crystal & space group & system & functional & remark & result \\
\hline
Lu$_{2}$Sc$_{3}$O$_{7}$(20-1) surface & #8 & - & ML-r2SCAN & - & E$_{surf}$ 1.34 J/m^2 \\
monolayer SnSe2 on Cu(110) & - & - & ML-r2SCAN+rVV10 & - & unrelaxed work of adhesion 3.69 J/m^2 \\
Cu$_{2}$O(110) [Pn-3m]/LaOCl(001) [P4/nmm] & - & - & ML-r2SCAN+rVV10 & this method failed a lab check & work of interfacial separation 0.67 J/m^2 \\
DyCuO3 & Pnma & O migration by the interstitial mechanism, charge: -2, path: the easiest & ML-HSE06 on a learned potential's paths & - & migration barrier E$_{m}$ 0.85 eV \\
ZnIn2As2Te & P3m1 & - & ML-r2SCAN+rVV10 & - & modulus of elasticity in shear 26.8 GPa \\
NaTe$_{2}$V$_{3}$O$_{12}$ & #198 & - & ML-r2SCAN & - & compression modulus 42.8 GPa \\
LaAg3Au & I4mm & - & ML-r2SCAN & - & intraband plasma frequency 4.36 eV \\
KTl7U2O10 & P1 & - & ML-r2SCAN & - & static dielectric constant κ 21.2 \\
Fe3V on amorphous ZrO2 & - & - & ML-r2SCAN & a learned potential made the glass; this method failed a lab check & gate electrode EWF 4.17 eV \\
Li$_{2}$Mg$_{3}$Si$_{6}$O$_{16}$ & #4 & - & ML-r2SCAN & - & compression modulus 70 GPa \\
ZrPt$_{4}$Zn$_{3}$(100) surface & #51 & - & ML-r2SCAN & - & E$_{vac}$ − E$_{F}$ 4.68 eV \\
SrHfCl6 & R-3 & - & ML-r2SCAN+rVV10 & - & m$_{h}$ 4.5 m_0 \\